* N4 O4 Ti6 Tl1 in P2_1/m: ML-HSE estimated band gap 0.0 eV
* K6CdAs2Se in R-3m: ML-G0W0 with spin-orbit coupling estimated band gap 1.9 eV
* Cr4GaIr in P4/mmm: ML-HSE estimated band gap 0.0 eV
* Al2 Hf3 Mg1 N6 in C2/m: ML-HSE estimated band gap 0.0 eV
* Ce1 P6 Sr3 Th2 in C2/m: ML-HSE estimated band gap 1.1 eV
* Sc3CHSe2 in R3m: ML-HSE estimated band gap 0.9 eV
* Ho2 O4 Sr1 in Cmcm: ML-HSE (remark: 4f levels left out) estimated band gap 4.7 eV
* B4 In3 La1 O12 in R32: ML-HSE estimated band gap 5.2 eV
* Cs4 H1 Pa1 S8 in P-1: ML-HSE estimated band gap 2.9 eV
* Cu6 S8 W1 Zr1 in R3: ML-HSE estimated band gap 2.3 eV
* Ba3 Na1 S4 Si1 Sr1 in I-4: ML-HSE estimated band gap 2.0 eV
* Ge10 Ir4 Y5 in P4/mbm: ML-HSE estimated band gap 0.0 eV
* O2 Sc1 Y1 in P-6: ML-HSE estimated band gap 0.1 eV
* La2 Ni2 O1 Sn2 in P3m1: ML-HSE estimated band gap 0.0 eV
* F6 Mg1 Pu1 in Fm-3m: ML-HSE estimated band gap 3.9 eV
* Ga8 Ge1 Se20 Zn6 in I-4: ML-HSE estimated band gap 1.8 eV